compound	functional	remark	electron barrier from the first layer into the second [eV]
β-Al1.5Ga0.5O3/β-AlIn0.25Ga0.75O3 on β-Al0.25Ga1.75O3(010)	an ML model of a dielectric-dependent hybrid with spin–orbit coupling	this method failed a lab check	-0.90
SrHfO₃/KNb₀.₅Ta₀.₅O₃ heterojunction grown on BaTiO₃(001)	an ML model of a dielectric-dependent hybrid with spin–orbit coupling	this method failed a lab check	-2.77
β-Al₁.₅In₀.₂₅Ga₀.₂₅O₃/β-AlGaO₃ heterojunction grown on β-In₂O₃(010)	an ML model of a dielectric-dependent hybrid with spin–orbit coupling	this method failed a lab check	0.01
Sr0.5Ca0.5SnO3/CaHfO3 on AgNbO3(001)	an ML model of a dielectric-dependent hybrid with spin–orbit coupling	this method failed a lab check	2.25
NaNbO₃/KTaO₃ heterojunction grown on Ba₀.₅Sr₀.₅HfO₃(001)	an ML model of a dielectric-dependent hybrid with spin–orbit coupling	this method failed a lab check	0.43
β-Al1.5In0.5O3/β-Al1.5Ga0.5O3 on β-Al0.75In0.5Ga0.75O3(010)	an ML model of a dielectric-dependent hybrid with spin–orbit coupling	this method failed a lab check	0.55
NaSbO₃/CaTi₀.₇₅Hf₀.₂₅O₃ heterojunction grown on K₀.₅Ag₀.₅TaO₃(001)	an ML model of a dielectric-dependent hybrid with spin–orbit coupling	this method failed a lab check	1.71
La₀.₅Bi₀.₅Ga₀.₅Sc₀.₅O₃/La₀.₅Y₀.₅Al₀.₂₅Sc₀.₇₅O₃ heterojunction grown on NdScO₃(001)	an ML model of a dielectric-dependent hybrid with spin–orbit coupling	this method failed a lab check	1.72
LaGaO₃/Ag₀.₅K₀.₅TaO₃ heterojunction grown on K₀.₅Na₀.₅NbO₃(001)	an ML model of a dielectric-dependent hybrid with spin–orbit coupling	this method failed a lab check	-1.82
AgNbO₃/KSb₀.₅Nb₀.₅O₃ heterojunction grown on BaHf₀.₂₅Ti₀.₇₅O₃(001)	an ML model of a dielectric-dependent hybrid with spin–orbit coupling	this method failed a lab check	0.97
PbSnO3/PbTiO3 on CaZr0.5Ge0.5O3(001)	an ML model of a dielectric-dependent hybrid with spin–orbit coupling	this method failed a lab check	-0.20
PbTi₀.₇₅Hf₀.₂₅O₃/Bi₀.₅La₀.₅AlO₃ heterojunction grown on SrTiO₃(001)	an ML model of a dielectric-dependent hybrid with spin–orbit coupling	this method failed a lab check	0.92
CaSnO₃/SrTi₀.₇₅Zr₀.₂₅O₃ heterojunction grown on Ca₀.₅Pb₀.₅HfO₃(001)	an ML model of a dielectric-dependent hybrid with spin–orbit coupling	this method failed a lab check	-0.20
SrHfO₃/KNbO₃ heterojunction grown on YInO₃(001)	an ML model of a dielectric-dependent hybrid with spin–orbit coupling	this method failed a lab check	-3.00
SrHf₀.₇₅Zr₀.₂₅O₃/LaScO₃ heterojunction grown on KNbO₃(001)	an ML model of a dielectric-dependent hybrid with spin–orbit coupling	this method failed a lab check	0.54
KNb₀.₅Ta₀.₅O₃/KNb₀.₇₅Ta₀.₂₅O₃ heterojunction grown on NdScO₃(001)	an ML model of a dielectric-dependent hybrid with spin–orbit coupling	this method failed a lab check	-0.22
AgTaO₃/SrZrO₃ heterojunction grown on KTaO₃(001)	an ML model of a dielectric-dependent hybrid with spin–orbit coupling	this method failed a lab check	1.68
Na₀.₅K₀.₅TaO₃/Ba₀.₅Sr₀.₅Zr₀.₇₅Sn₀.₂₅O₃ heterojunction grown on SrTiO₃(001)	an ML model of a dielectric-dependent hybrid with spin–orbit coupling	this method failed a lab check	1.96
KSbO₃/Ca₀.₅Sr₀.₅TiO₃ heterojunction grown on BiAl₀.₅Lu₀.₅O₃(001)	an ML model of a dielectric-dependent hybrid with spin–orbit coupling	this method failed a lab check	2.64
BaTi₀.₇₅Hf₀.₂₅O₃/Ag₀.₅Na₀.₅TaO₃ heterojunction grown on LaAlO₃(001)	an ML model of a dielectric-dependent hybrid with spin–orbit coupling	this method failed a lab check	0.40
CaTiO3/Ba0.5Sr0.5GeO3 on PrScO3(001)	an ML model of a dielectric-dependent hybrid with spin–orbit coupling	this method failed a lab check	-1.97
PbSnO₃/NaTaO₃ heterojunction grown on Ba₀.₅Pb₀.₅TiO₃(001)	an ML model of a dielectric-dependent hybrid with spin–orbit coupling	this method failed a lab check	0.32
SrHf₀.₅Zr₀.₅O₃/Ba₀.₅Sr₀.₅Hf₀.₂₅Ti₀.₇₅O₃ heterojunction grown on SrTiO₃(001)	an ML model of a dielectric-dependent hybrid with spin–orbit coupling	this method failed a lab check	-2.03
KNbO₃/SrHfO₃ heterojunction grown on SrZrO₃(001)	an ML model of a dielectric-dependent hybrid with spin–orbit coupling	this method failed a lab check	3.00